Predictions of a model fitted to DFT (not first-principles results)

According to ML-r2SCAN with hybrid band edges, the a-Sc0.8Ga0.2O1.5/4H-SiC interface (remark: a learned potential made the glass; this method failed a lab check) has an electron barrier height of 0.49 eV. According to ML-r2SCAN with hybrid band edges, amorphous Si2Y2O7 on monolayer MoS2 (remark: a learned potential made the glass; this method failed a lab check) has an electron barrier height of 3.02 eV. At the ML-r2SCAN with hybrid band edges level, the a-Al2Ti2O7/3C-SiC interface (remark: a learned potential made the glass; this method failed a lab check) shows an electron barrier height of 1.21 eV. According to ML-r2SCAN with hybrid band edges, the a-Ti0.6Hf0.4O2/SiGe interface (remark: a learned potential made the glass; this method failed a lab check) has an electron barrier height of 0.81 eV. According to ML-r2SCAN with hybrid band edges, the a-Dy0.7Y0.3O0.91N0.39/GaN interface (remark: a learned potential made the glass; this method failed a lab check; 4f levels left out) has an electron barrier height of 0.80 eV. According to ML-r2SCAN with hybrid band edges, the a-Y0.7Ga0.3O1.5/GaN interface (remark: a learned potential made the glass; this method failed a lab check) has an electron barrier height of 1.18 eV. At the ML-r2SCAN with hybrid band edges level, the a-In0.9Ta0.1O1.6/1L-WS2 interface (remark: a learned potential made the glass; this method failed a lab check) shows an electron barrier height of -0.98 eV. According to ML-r2SCAN with hybrid band edges, the a-Al0.9La0.1O0.91N0.39/4H-SiC interface (remark: a learned potential made the glass; this method failed a lab check) has an electron barrier height of 0.73 eV.